* orthorhombic MgAl2TiO6 (space group Pnma, no. 62): ML-r²SCAN bulk modulus 198 GPa
* AgBaBr3 (space group Pnma): ML-r²SCAN bulk modulus 28 GPa
* orthorhombic Sc2MnPd5 (space group Pbam, no. 55): ML-GGA-PBEsol bulk modulus 155 GPa
* Mg9In2Sn6Ir8 (space group C2/m): ML-r²SCAN bulk modulus 110 GPa